## Cs2K2IrO4 (P-1)
ML-r2SCAN and HSE06 results
ε_ionic: 5.6

## IrAl2Gd6O14 (C2)
ML-r2SCAN and HSE06 results
ε_ionic: 12.2

## MoOSeCl7 (P-1)
ML-r2SCAN+U and HSE06 results
ε_ionic: 2.59

## Ta2NiO6 (C2/c)
ML-r2SCAN results
ε_ionic: 13.3

## W3In2Sc6Na2Se7S15 (P2_1/c)
ML-r2SCAN and r2SCAN+rVV10 results
ε_ionic: 5.4

## Rb4Ce3YS8 (R-3m)
ML-r2SCAN results
ε_ionic: 6.8

## AgLuO2 (R-3m)
ML-r2SCAN results
ε_ionic: 5.4

## ZrON (C2/m)
ML-r2SCAN results
ε_ionic: 13.2

## MgCa2Ge2Te7 (P-42_1m)
ML-r2SCAN results
ε_ionic: 7.7

## Sb2Sr3Te6 (R-3m)
ML-r2SCAN and r2SCAN+rVV10 results
ε_ionic: 32.8

## AlNa3P2 (Ibam)
ML-r2SCAN results
ε_ionic: 8.6

## GeCO3F (P-62c)
ML-r2SCAN+U and HSE06 results
ε_ionic: 3.90

## Tl2Ce3KSe4S2 (Pm)
ML-r2SCAN+rVV10 and HSE06 results
ε_ionic: 12.3

## Y3LaF12 (F222)
ML-r2SCAN results
ε_ionic: 7.0

## Ta2Ca2O7 (P2_1)
ML-r2SCAN results
ε_ionic: 31.6

## VMnNdSr3O8 (Amm2)
ML-r2SCAN+U and HSE06 results
ε_ionic: 27.4